A neutral Y-site vacancy (V(Y)) in Y₂Zn₂O₅ (space group Pna2₁, No. 33) (at the Y-rich extreme) was studied in ML-r²SCAN, where its defect formation enthalpy ΔHf equals 12.27 eV.
A neutral Ca-site vacancy (V(Ca)) in CaHo₂S₄ (space group Pnma, No. 62) (at the Ca-rich extreme) was studied in ML-r²SCAN, where its defect formation enthalpy ΔHf equals 7.23 eV.
A neutral N vacancy in Ca15Y5Al2Ga6N16 (space group Cc) (N-rich) was studied in ML-r²SCAN, where its defect formation enthalpy ΔHf equals 2.44 eV.
A neutral O-site vacancy (V(O)) in Th₃GeO (space group Cmcm, No. 63) (at the O-rich extreme) was studied in ML-r²SCAN, where its defect formation enthalpy ΔHf equals 6.19 eV.
A neutral Zn-site vacancy (V(Zn)) in Sr₅Zn₉Cu₆Ir₃Pd₂ (space group C2/m, No. 12) (at the Zn-rich extreme) was studied in ML-r²SCAN, where its defect formation enthalpy ΔHf equals 1.25 eV.
Within ML-r2SCAN+rVV10, a neutral Sb-site vacancy (V(Sb)) in Lu₂YSbO₆ (space group P2₁/c, No. 14) (at the Sb-rich extreme) is found to have a defect formation enthalpy ΔHf of 1.81 eV.
A neutral Se vacancy in Si6HgTeSe2S9 (space group Ia-3) (Se-rich) was studied in ML-r²SCAN, where its defect formation enthalpy ΔHf equals 1.98 eV.
Within ML-r²SCAN, a neutral Ti-site vacancy (V(Ti)) in Hf₅TiN₆ (space group C2/m, No. 12) (at the Ti-rich extreme) is found to have a defect formation enthalpy ΔHf of 1.85 eV.
Within ML-r2SCAN+rVV10, a neutral S vacancy in Lu2Hf2Sn2S9 (space group R32) (S-rich) is found to have a defect formation enthalpy ΔHf of 3.62 eV.
Within ML-r²SCAN, a neutral Tl-site vacancy (V(Tl)) in Tl₂SeS₂ (space group Immm, No. 71) (at the Tl-rich extreme) is found to have a defect formation enthalpy ΔHf of 1.31 eV.
A neutral vanadium-site vacancy (v(V)) in V₂Rh₃Zn (space group P4/mmm, No. 123) (at the V-rich extreme) was studied in ML-r²SCAN, where its defect formation enthalpy ΔHf equals 2.23 eV.
Within ML-r2SCAN+rVV10, a neutral Se vacancy in Ba9Sb2Se6 (space group P-31m) (Se-rich) is found to have a defect formation enthalpy ΔHf of 4.86 eV.
Within ML-r²SCAN, a neutral Se-site vacancy (V(Se)) in Li₃La₆PuAs₂Se₉ (space group Cm, No. 8) (at the Se-rich extreme) is found to have a defect formation enthalpy ΔHf of 4.21 eV.
Within ML-r²SCAN, a neutral Pt-site vacancy (V(Pt)) in InGa₁₀SnPt₁₂ (space group P4/m, No. 83) (at the Pt-rich extreme) is found to have a defect formation enthalpy ΔHf of 0.63 eV.
A neutral Y-site vacancy (V(Y)) in YMgGe (space group I4/mmm, No. 139) (at the Y-rich extreme) was studied in ML-r²SCAN, where its defect formation enthalpy ΔHf equals 3.42 eV.
A neutral Te vacancy in CdAlAsTe (space group R3m) (Te-rich) was studied in ML-r2SCAN+rVV10, where its defect formation enthalpy ΔHf equals 1.74 eV.
Within ML-r²SCAN, a neutral Ca-site vacancy (V(Ca)) in CaZn₁₃ (space group Fm3̄c, No. 226) (at the Ca-rich extreme) is found to have a defect formation enthalpy ΔHf of 2.79 eV.
Within ML-r²SCAN, a neutral O-site vacancy (V(O)) in AlSbO₄·H₂O (space group P1̄, No. 2) (at the O-rich extreme) is found to have a defect formation enthalpy ΔHf of 2.64 eV.
A neutral vanadium-site vacancy (v(V)) in BaV₂O₆ (space group C2, No. 5) (at the V-rich extreme) was studied in ML-r2SCAN+U, where its defect formation enthalpy ΔHf equals 10.66 eV.
Within ML-r2SCAN+rVV10, a neutral Mg vacancy in MgTi4Co5 (space group P4/mmm) (Mg-rich) is found to have a defect formation enthalpy ΔHf of 2.19 eV.
Within ML-r²SCAN, a neutral O-site vacancy (V(O)) in LaGa(PO₄)₂ (space group P3̄, No. 147) (at the O-rich extreme) is found to have a defect formation enthalpy ΔHf of 4.55 eV.
Within ML-r2SCAN+U, a neutral Mn-site vacancy (V(Mn)) in Na₈MnAlNi₆O₁₆ (space group P2₁, No. 4) (at the Mn-rich extreme) is found to have a defect formation enthalpy ΔHf of 7.94 eV.
A neutral Ta vacancy in ScTaFe4Te2SO15 (space group P1) (Ta-rich) was studied in ML-r²SCAN, where its defect formation enthalpy ΔHf equals 11.05 eV.
A neutral P-site vacancy (V(P)) in Pd₂P (space group Pnma, No. 62) (at the P-rich extreme) was studied in ML-r²SCAN, where its defect formation enthalpy ΔHf equals 1.04 eV.